Within ML-r²SCAN+rVV10 on a learned potential's paths, Se vacancy diffusion in AsPSe3 (space group P2/m) (ion charge: -2, path: the easiest) is found to have an activation barrier for hopping of 0.82 eV. O vacancy diffusion in FeO6Sr2V (space group P2_1/c) (ion charge: -2, path: the easiest) was studied in ML-r²SCAN+U on a learned potential's paths, where its activation barrier for hopping equals 0.61 eV. Migration of the Mg interstitial in CaMgP14Re3Sr (space group P3m1) (ion charge: 2, path: the easiest) was studied in ML-r²SCAN on a learned potential's paths, where its activation barrier for hopping equals 0.85 eV. Within ML-HSE06 on a learned potential's paths, Mg vacancy diffusion in Ga6Mg4SSe3Te15 (space group P1) (ion charge: 2, path: the easiest) is found to have an activation barrier for hopping of 1.03 eV. O vacancy diffusion in strontium orthostannate (space group I4/mmm) (ion charge: -2, path: the easiest) was studied in ML-HSE06 on a learned potential's paths, where its activation barrier for hopping equals 0.46 eV. Migration of the Se interstitial in InKMoSe4 (space group R3m) (path: the easiest) was studied in ML-HSE06 on a learned potential's paths, where its activation barrier for hopping equals 0.47 eV. Within ML-HSE06 on a learned potential's paths, O vacancy diffusion in barium oxide (space group Fm-3m) (ion charge: -2, path: the easiest) is found to have an activation barrier for hopping of 0.78 eV. Within ML-r²SCAN+rVV10 on a learned potential's paths, Cd migration by the interstitial mechanism in HgCdTe2 (space group P-4m2) (charge: 2, path: the easiest) is found to have an activation barrier for hopping of 0.49 eV. Mn vacancy diffusion in B2Bi4Mn3O12 (space group P2_1) (ion charge: 2, path: the easiest) was studied in ML-HSE06 on a learned potential's paths, where its activation barrier for hopping equals 1.21 eV. Within ML-HSE06 on a learned potential's paths, Te vacancy diffusion in LaSb3Te6 (space group R-3m) (ion charge: -2, path: the easiest) is found to have an activation barrier for hopping of 1.12 eV. Migration of the Ga interstitial in ordered GaSb0.125As0.875 (space group F-43m) (path: the easiest) was studied in ML-r²SCAN+rVV10 on a learned potential's paths, where its activation barrier for hopping equals 0.73 eV. Migration of the Ti interstitial in SiTiZr2 (space group P4_2/n) (path: the easiest) was studied in ML-r²SCAN on a learned potential's paths, where its activation barrier for hopping equals 0.52 eV. Zr vacancy diffusion in Ge3Zr5 (space group P6_3/mcm) (path: the easiest) was studied in ML-r²SCAN on a learned potential's paths, where its activation barrier for hopping equals 1.72 eV. Rb vacancy diffusion in F5NORb2Ru (space group I4mm) (ion charge: 1, path: the easiest) was studied in ML-HSE06 on a learned potential's paths, where its activation barrier for hopping equals 0.59 eV. Within ML-r²SCAN on a learned potential's paths, Bi migration by the vacancy mechanism in Bi2O2S (space group I4/mmm) (charge: 3, path: the easiest) is found to have an activation barrier for hopping of 2.19 eV. Within ML-r²SCAN+U+rVV10 on a learned potential's paths, migration of the Na interstitial in Cl6CoK2Na (space group Immm) (ion charge: 1, path: the easiest) is found to have an activation barrier for hopping of 0.36 eV. Within ML-r²SCAN on a learned potential's paths, Ca migration by the vacancy mechanism in CaCd4O5 (space group I4/m) (charge: 3, path: the easiest) is found to have an activation barrier for hopping of 2.57 eV. Within ML-r²SCAN on a learned potential's paths, O migration by the vacancy mechanism in CaNb4O6 (space group P4/mmm) (path: the easiest) is found to have an activation barrier for hopping of 1.37 eV. Within ML-HSE06 on a learned potential's paths, As vacancy diffusion in Al7As5Se3 (space group Pmc2_1) (ion charge: 1, path: the easiest) is found to have an activation barrier for hopping of 1.71 eV. Within ML-r²SCAN on a learned potential's paths, migration of the Ba interstitial in Ba2NbS6Sc (space group C2) (ion charge: 2, path: the easiest) is found to have an activation barrier for hopping of 0.78 eV. Migration of the Ru interstitial in CoRuS4 (space group P2_1/c) (path: the easiest) was studied in ML-r²SCAN on a learned potential's paths, where its activation barrier for hopping equals 0.94 eV. Within ML-r²SCAN on a learned potential's paths, La vacancy diffusion in lanthanum vanadate (space group I4_1/a) (ion charge: 3, path: the easiest) is found to have an activation barrier for hopping of 2.54 eV. Within ML-r²SCAN on a learned potential's paths, Ga migration by the vacancy mechanism in SrPdGa3 (space group Cmcm) (path: the easiest) is found to have an activation barrier for hopping of 0.70 eV. Within ML-HSE06 on a learned potential's paths, Ti vacancy diffusion in Gd4O12Ti3 (space group P-1) (ion charge: 2, path: the easiest) is found to have an activation barrier for hopping of 2.15 eV. S vacancy diffusion in BaHfNiS3 (space group P2_1/m) (path: the easiest) was studied in ML-r²SCAN on a learned potential's paths, where its activation barrier for hopping equals 1.64 eV. Within ML-r²SCAN+U on a learned potential's paths, Pb vacancy diffusion in Ba2O6PbU (space group R-3) (ion charge: 3, path: the easiest) is found to have an activation barrier for hopping of 2.17 eV. Within ML-HSE06 on a learned potential's paths, Cs vacancy diffusion in CsLiTe3Th (space group Cmcm) (ion charge: 1, path: the easiest) is found to have an activation barrier for hopping of 0.87 eV. Ni vacancy diffusion in nickel pyroarsenate (space group P-1) (ion charge: 2, path: the easiest) was studied in ML-HSE06 on a learned potential's paths, where its activation barrier for hopping equals 1.47 eV. S vacancy diffusion in Ca4InNaS6 (space group C2/m) (ion charge: -2, path: the easiest) was studied in ML-HSE06 on a learned potential's paths, where its activation barrier for hopping equals 1.37 eV. Migration of the Se interstitial in AlB3Se6 (space group P6_1) (path: the easiest) was studied in ML-HSE06 on a learned potential's paths, where its activation barrier for hopping equals 0.36 eV. Ru vacancy diffusion in NiRu7 (space group P-6m2) (path: the easiest) was studied in ML-r²SCAN on a learned potential's paths, where its activation barrier for hopping equals 1.97 eV.